ML estimates for possibly hypothetical materials:

Compound; Theory; Remark; Result
AgIr electrode on a-Al2O3; ML-r2SCAN; a learned potential made the glass; ideal work of separation with unrelaxed surfaces 0.67 J m⁻²
1L-PdSe2 on a TaN(100) electrode; ML-r2SCAN+rVV10 with HSE06 band edges; this method failed a lab check; electron injection barrier 0.98 eV